compound	symmetry	theory	predicted band gap [eV]
Ge3SSe2	Pnma	ML-GW (G0W0@r²SCAN)	1.57
Ga8Li7O16Tl	C2/m	ML-DD-r²SCANH with spin-orbit coupling	5.06
BeCd8Mg7O8Se8	Cm	ML-HSEsol	1.82
antimony(V) oxide	Fm-3m	ML-HSEsol	2.14
PdS2Th	P3m1	ML-HSE06 hybrid DFT	1.93
Na4NiCo3O8	R-3m	ML-HSE06 hybrid DFT	1.84
Ca4OY2	R-3m	ML-HSE06 hybrid DFT	0.00
Na4Bi3	Pmn21	ML-HSE06 hybrid DFT	0.00